According to ML-r2SCAN meta-GGA, Ca4Hf3Th2Ta4N16 [P1] has an energy offset between the first and second valence bands of 0.016 eV.

At the ML-r2SCAN meta-GGA level, Ca2Pt9Al [P4/mmm] shows a C11 of 248 GPa.